Properties predicted by machine learning for possibly hypothetical materials:

B10 Mg5 S8 Se12 [C2/c] was studied in ML-r²SCAN+rVV10 and r²SCAN, where its electron polaron binding equals 42 meV. Within ML-r²SCAN+rVV10 and r²SCAN, Mg1 O9 S1 Y4 [C2/m] is found to have an electron polaron binding of 256 meV. Within ML-r2SCAN, P1 S1 Se1 [P1] is found to have an electron polaron binding of 17 meV. Within ML-r2SCAN, O5 Si2 Sr1 [Cmcm] is found to have an electron polaron binding of 170 meV.